Estimates, from a fitted model

Columns: ML-estimated Debye temperature Θ_D [K]; ML-estimated thermal conductivity [W/(m K)]
orthorhombic In₅Te₃ (Cmcm) | 155 8
Mo₅P₀.₇₃B₂.₂₇ | 498 24
B10Ir9 | 303 34
CsMnSb₃HS₁₀ | 184 0.8
RbSnI₅ | 95.5 0.36
Ta₂₃B₆ | 357 27
Y2Co3H | 325 4.4
cubic Nb₂.₇Mo₀.₃Sn₀.₉₂ (Pm3̄n) | 299 7.9